Approximate values from a learned model

Within ML-DFT (r2SCAN), Ti in Ta at 550 K is found to have a free energy of segregation to grain boundaries of -0.41 eV.
Within ML-DFT (r2SCAN), sulfur in copper at 400 K is found to have a free energy of segregation to grain boundaries of -1.04 eV.